| compound | functional | remark | result |
|---|---|---|---|
| PbHfO3/Ba0.5Pb0.5Hf0.5Ti0.5O3 on Ba0.5Pb0.5Hf0.5Ti0.5O3(001) | an ML model of a dielectric-dependent hybrid+SOC | this method failed a lab check | ΔEc (Ba0.5Pb0.5Hf0.5Ti0.5O3 relative to PbHfO3) -0.05 eV |
| Sr0.5Ca0.5HfO3–AgTaO3 heterointerface, (001) orientation, at the in-plane lattice constant of PrScO3 | an ML model of a dielectric-dependent hybrid+SOC | this method failed a lab check | ΔEc (AgTaO3 relative to Sr0.5Ca0.5HfO3) -2.22 eV |
| KNbO3/PbSnO3 on PbZrO3(001) | an ML model of a dielectric-dependent hybrid+SOC | this method failed a lab check | ΔEc (PbSnO3 relative to KNbO3) 0.46 eV |
| Ba0.5Pb0.5SnO3–Ba0.5Pb0.5HfO3 heterointerface, (001) orientation, at the in-plane lattice constant of BaSn0.5Ge0.5O3 | an ML model of a dielectric-dependent hybrid+SOC | this method failed a lab check | ΔEc (Ba0.5Pb0.5HfO3 relative to Ba0.5Pb0.5SnO3) 1.50 eV |
| β-Ga2O3–β-Y0.75Ga1.25O3 heterointerface, (010) orientation, at the in-plane lattice constant of β-Al0.25In0.25Ga1.5O3 | an ML model of a dielectric-dependent hybrid+SOC | this method failed a lab check | ΔEc (β-Y0.75Ga1.25O3 relative to β-Ga2O3) 0.81 eV |
| AgNbO3–Ba0.5Pb0.5HfO3 heterointerface, (001) orientation, at the in-plane lattice constant of CaZrO3 | an ML model of a dielectric-dependent hybrid+SOC | this method failed a lab check | ΔEc (Ba0.5Pb0.5HfO3 relative to AgNbO3) 1.43 eV |
| Y0.5Bi0.5ScO3–NaSbO3 heterointerface, (001) orientation, at the in-plane lattice constant of LaGaO3 | an ML model of a dielectric-dependent hybrid+SOC | this method failed a lab check | ΔEc (NaSbO3 relative to Y0.5Bi0.5ScO3) -2.51 eV |
| Ba0.5Pb0.5Hf0.25Ti0.75O3/BiSc0.75In0.25O3 on SrTiO3(001) | an ML model of a dielectric-dependent hybrid+SOC | this method failed a lab check | ΔEc (BiSc0.75In0.25O3 relative to Ba0.5Pb0.5Hf0.25Ti0.75O3) 1.16 eV |
| LaSc0.75Lu0.25O3–K0.5Na0.5TaO3 heterointerface, (001) orientation, at the in-plane lattice constant of SrTiO3 | an ML model of a dielectric-dependent hybrid+SOC | this method failed a lab check | ΔEc (K0.5Na0.5TaO3 relative to LaSc0.75Lu0.25O3) -2.66 eV |
| β-Al0.25Ga1.75O3–β-Ga2O3 heterointerface, (001) orientation, at the in-plane lattice constant of β-Al1.25Ga0.75O3 | an ML model of a dielectric-dependent hybrid+SOC | this method failed a lab check | ΔEc (β-Ga2O3 relative to β-Al0.25Ga1.75O3) -0.22 eV |
| AgTa0.75Nb0.25O3/KTa0.25Nb0.75O3 on Ba0.5Pb0.5Hf0.75Ti0.25O3(001) | an ML model of a dielectric-dependent hybrid+SOC | this method failed a lab check | ΔEc (KTa0.25Nb0.75O3 relative to AgTa0.75Nb0.25O3) -0.39 eV |
| CaSn0.25Ti0.75O3–LaAl0.5Y0.5O3 heterointerface, (001) orientation, at the in-plane lattice constant of CaSn0.25Ti0.75O3 | an ML model of a dielectric-dependent hybrid+SOC | this method failed a lab check | ΔEc (LaAl0.5Y0.5O3 relative to CaSn0.25Ti0.75O3) 2.74 eV |